In place of calculations or measurements, all entries below give a machine-learned model's estimate of what the named method would yield. Some random noise has been added.

Within ML-estimated HSE06, the binding energy (positive if they attract) (between neutral defects) for substitutional Cu next to substitutional N in α-germanium comes to 1.52 eV.
Density functional theory with ML-estimated HSE06 puts the incremental binding energy (separate cluster and interstitial minus the combined complex, all neutral) for an extra Cr atom between lattice sites trapped by the dopant-decorated vacancy Sb3V in Si at 1.67 eV.
The ML-estimated HSE06 functional places the pair binding energy (positive = bound) for neutral pair from neutral constituents for the boron–fluorine complex (B$_{Ge}$–F$_{i}$) in diamond-cubic germanium (Fd$\bar{3}$m) at about 0.5 eV.
For the binding energy of the complex for neutral pair from neutral constituents (energy cost of separating the pair) of Ga on Ge's site next to interstitial Sc in zinc-blende SiGe (F-43m, an ordered alloy), ML-estimated HSE06 yields 2.1 eV.
ML-estimated HSE06 puts the E_bind (positive means attraction) for neutral defects for Bi on Si's site next to Na on Ge's site in zinc-blende SiGe (F-43m, an ordered alloy) at 2.62 eV.
For Sc on Si's site next to interstitial W in zinc-blende SiGe (F-43m, an ordered alloy), the binding energy (positive if they attract) (between neutral defects) expected from ML-estimated HSE06 is 2.1 eV.
If you need the binding energy (positive if they attract) (between neutral defects) for the manganese-germanium pair (Mn<sub>Si</sub>–Ge<sub>Si</sub>) in Si, ML-estimated HSE06 gives 0.1 eV.
We consider an Au–Be defect pair (Au_i–Be_Ge) in α-germanium, for which the ML-estimated HSE06 E_bind (neutral defects, isolated defects minus complex) is 1.10 eV.
Next is a monovacancy with two As substituted in its first shell in diamond-cubic Ge (Fd-3m) with an interstitial F atom attached (remark: all defects neutral), where ML-estimated HSE06 puts the stepwise interstitial binding energy at 2.0 eV.
The ML-estimated HSE06 functional places the pairing energy (> 0 is attractive) for neutral defects for Be on the Ge site adjacent to Ru on the Si site (Be_Ge–Ru_Si) in zinc-blende Si0.5Ge0.5 (F-43m, ordered arrangement of the alloy atoms) at 0.59 eV.
The short answer is that the ML-estimated HSE06 capture energy (drop in energy on adding one neutral interstitial to the neutral cluster) for an extra Fe atom between lattice sites bound to a dopant-vacancy complex of composition As4V in Si is 2.0 eV.
Here the interstitial detachment energy (cost of moving the added interstitial far from the cluster, all species neutral) for the defect in diamond cubic elemental silicon (Fd3̄m, cubic) made by adding an interstitial B atom to a complex of one vacancy and four Bi on adjoining lattice sites is given by ML-estimated HSE06 as 2.4 eV.
For the Li interstitial held at a vacancy decorated with three Sn on adjacent substitutional sites in germanium (remark: all defects neutral), we find the ML-estimated HSE06 interstitial trapping energy to be 1.20 eV.
In the ML-estimated HSE06 description of a vacant site bordered by one Bi in substitutional positions in germanium (Ge) with a single Mo interstitial attached, the incremental binding energy (separate cluster and interstitial minus the combined complex, all neutral) is about 2.2 eV.
ML-estimated HSE06 puts the E_b for neutral defects (positive if bound) for a nearest-neighbor Pt_Si–Al_i pair in zinc blende SiGe (F-43m, long-range-ordered alloy) at about 2.41 eV.
We report the ML-estimated HSE06 binding energy of the complex (neutral pair from neutral constituents, positive if bound) for substitutional nickel on the germanium site next to substitutional strontium on the silicon site in zinc blende Si0.5Ge0.5 (ordered arrangement of the alloy atoms) as about 2.3 eV.
Our ML-estimated HSE06 estimate of the binding energy of the complex (> 0 is attractive) for neutral pair from neutral constituents for Pt on Ge's site next to interstitial Nb in zinc-blende SiGe (F-43m, an ordered alloy) is about 2.01 eV.
